A fitted model's guesses for known or invented materials:

crystal  functional  remark  energy of formation from the elements [eV atom⁻¹]
a-Zr0.89Hf0.06Al0.05O1.98  ML-r²SCAN+rVV10  a learned potential made the glass  -3.6